A fitted model's guesses for known or invented materials (not calculations).

According to ML-r2SCAN+rVV10 with HSE06 band edges, monolayer arsenene on Bi(0001) (remark: this method failed a lab check) has an electron barrier height of 0.52 eV.
At the ML-r2SCAN+rVV10 with HSE06 band edges level, 1L-Bi2Te3 supported on Ag(100) (remark: this method failed a lab check) shows an electron barrier height of -0.81 eV.
According to ML-r2SCAN+rVV10 with HSE06 band edges, 1L-PtTe2 supported on Cd(0001) (remark: this method failed a lab check) has an electron barrier height of 0.54 eV.
At the ML-r2SCAN+rVV10 with HSE06 band edges level, monolayer ZrSe2 on Ag(111) (remark: this method failed a lab check) shows an electron barrier height of 0.21 eV.
According to ML-r2SCAN+rVV10 with HSE06 band edges, 1L-arsenene supported on IrO2(110) (remark: this method failed a lab check) has an electron barrier height of 0.66 eV.
According to ML-r2SCAN+rVV10 with HSE06 band edges, monolayer SnO on IrO2(110) (remark: this method failed a lab check) has an electron barrier height of 2.24 eV.
At the ML-r2SCAN+rVV10 with HSE06 band edges level, 1L-MoSe2 supported on TiN(110) (remark: this method failed a lab check) shows an electron barrier height of 0.42 eV.
According to ML-r2SCAN+rVV10 with HSE06 band edges, monolayer Sb2Te3 on As(0001) (remark: this method failed a lab check) has an electron barrier height of -0.11 eV.
At the ML-r2SCAN+rVV10 with HSE06 band edges level, 1L-PdS2 supported on Bi(01-12) (remark: this method failed a lab check) shows an electron barrier height of 0.46 eV.
According to ML-r2SCAN+rVV10 with HSE06 band edges, 1L-MoSe2 supported on Bi(01-12) (remark: this method failed a lab check) has an electron barrier height of 0.55 eV.
According to ML-r2SCAN+rVV10 with HSE06 band edges, 1L-α-In2Se3 (octahedral In down) supported on Cu(100) (remark: this method failed a lab check) has an electron barrier height of -0.44 eV.
According to ML-r2SCAN+rVV10 with HSE06 band edges, monolayer ZrS2 on PdTe2 (remark: this method failed a lab check) has an electron barrier height of 0.30 eV.